Values estimated by a neural network for possibly hypothetical materials.

[ML-DFT-r2SCAN] Ag3ScO3 (P21/c), (10-2) surface plane, from the bulk band edges: VBM depth below vacuum = 5.35 eV
[ML-DFT-HSE06] Sr9Cu2Zn4S14 (C2/m), (13-3) surface plane, from the bulk band edges: VBM depth below vacuum = 4.78 eV